Estimated by a model fitted to DFT

Calculations on an interstitial C atom next to one Ti atom in place of a host Cd atom in sphalerite-type CdTe with ML-HSE06 yield a neutral complex dissociation energy of 0.59 eV.
With ML-predicted HSE06, we obtain for an extra, interstitial chromium atom paired with an extra, interstitial lithium atom in Si-I a binding energy for all-neutral constituents of 0.34 eV.